## I41md NbP(001) on I4/mmm Ba2HfS4(001)
ML-r2SCAN+rVV10 with HSE06 band edges results
remark: this method failed a lab check
electron barrier: -0.8 eV

## Al2B3Lu3O12 in Ia-3d
ML-DFT-HSE06 results
electronic permittivity: 3.4

## ThZrRu2Rh2 in P63/mmc
ML-PBEsol + spin-orbit coupling results
resistivity at 300 K: 34 μΩ cm

## amorphous Si69Al21B10 oxynitride with 42% N
ML-DFT-r2SCAN results
remark: a learned potential made the glass
static dielectric constant: 6.4

## CaO6TeTi in P312
ML-GW (G0W0 from r2SCAN) results
predicted band gap: 5.1 eV

## MgSe2 in C2/m
ML-r2SCAN+rVV10 results
predicted band gap: 0.9 eV

## AlF4Li in P2/c, (010) surface plane
ML-DFT-r2SCAN results
ionization potential: 9.4 eV

## non-crystalline Te0.51Se0.22Si0.16Ga0.11
an ML model of a learned potential results
density: 4.5 g/cm³

## non-crystalline silicon zirconium oxynitride (Si0.63Zr0.37O1.634N0.244)
ML-r2SCAN+rVV10 results
remark: a learned potential made the glass
density: 3.5 g/cm³

## Ru2B3 contact on InGaP2(001)
ML-r2SCAN with HSE06 band edges results
remark: this method failed a lab check
electron barrier: 0.8 eV

## Ca3HMn4O23Si8Tl in P1, neutral silicon-site vacancy (VSi), under silicon-rich conditions
ML-r2SCAN+U results
defect formation energy: 3.6 eV

## Au(001)/Ni2B(112)
ML-r2SCAN+rVV10 results
remark: this method failed a lab check
work of separation: 3.0 J/m²